Estimated by a model fitted to DFT

Rb2HgO2(001) [I4/mmm] deposited on RbCl(100) [Fm-3m] was studied in ML-predicted r²SCAN+rVV10, where its separation work equals 0.19 J/m².
the Hf(0001)/rock salt-structured MgO(001) interface was studied in ML-predicted r²SCAN+rVV10 (remark: this method failed a lab check: a work of adhesion's change between two substrates), where its ideal work of separation (W_sep) equals 1.18 J/m².